# Output of a DFT surrogate for materials that may not exist

We ran ML-r2SCAN+U on alpha-SrCr2O4 (for T = 300 K) and found that its lattice thermal conductivity κ_pure of isotopically pure material is 17.7 W/mK.

When Sr2RuH6 in Fm-3m (for T = 300 K) is calculated with ML-r2SCAN, the lattice thermal conductivity κ_pure of isotopically pure material is 16.3 W/mK.

We ran ML-r2SCAN+rVV10 on Cd2GeS4 in I-4 (temperature: 300) and found that its mean κ_lat at room temperature with no phonon–isotope scattering (r2SCAN phonon BTE) is 4.7 W/mK.

We ran ML-r2SCAN+U on Ti5Sn2O12 in P2_1/m (for T = 300 K) and found that its lattice thermal conductivity κ_pure of isotopically pure material is 2.66 W/mK.

When Na2Be2CdS6 in P4/nmm is calculated with ML-r2SCAN+rVV10, the mean κ_lat at room temperature with no phonon–isotope scattering (r2SCAN phonon BTE) is 1.60 W/mK.

We ran ML-r2SCAN+rVV10 on Mg7Hg2Te5S4 in P2_1/m (for T = 300 K) and found that its lattice thermal conductivity κ_pure of isotopically pure material is 1.03 W/mK.

When CsMgBe3F9 in P-6c2 is calculated with ML-r2SCAN, the mean κ_lat at room temperature with no phonon–isotope scattering (r2SCAN phonon BTE) is 1.67 W/mK.

We ran ML-r2SCAN on CsK4ReO6 in C2/m (for T = 300 K) and found that its lattice thermal conductivity κ_pure of isotopically pure material is 1.25 W/mK.

When BaCaZn2P4O16 in P-3m1 (for T = 300 K) is calculated with ML-r2SCAN, the lattice thermal conductivity κ_pure of isotopically pure material is 1.57 W/mK.

When Gd2Y2WO9 in P2_1/c is calculated with ML-r2SCAN, the mean κ_lat at room temperature with no phonon–isotope scattering (r2SCAN phonon BTE) is 2.33 W/mK.

We ran ML-r2SCAN on Hf2CoRhBi2 in Pm (for T = 300 K) and found that its lattice thermal conductivity κ_pure of isotopically pure material is 10.3 W/mK.

We ran ML-r2SCAN on NbTlW2O10 in Pm (for T = 300 K) and found that its lattice thermal conductivity κ_pure of isotopically pure material is 2.19 W/mK.

We ran ML-r2SCAN on Sr2ZnGe2O7 melilite (for T = 300 K) and found that its lattice thermal conductivity κ_pure of isotopically pure material is 1.47 W/mK.

We ran ML-r2SCAN on C13H18N2O in P2_1 and found that its mean κ_lat at room temperature with no phonon–isotope scattering (r2SCAN phonon BTE) is 1.44 W/mK.

We ran ML-r2SCAN on AgScHfS4 in Imma (at 300 K) and found that its lattice thermal conductivity κ_pure of isotopically pure material is 2.58 W/mK.

When Sr2Hg(HSeO3)2(SeO3)2 in P-1 (for T = 300 K) is calculated with ML-r2SCAN, the lattice thermal conductivity κ_pure of isotopically pure material is 1.14 W/mK.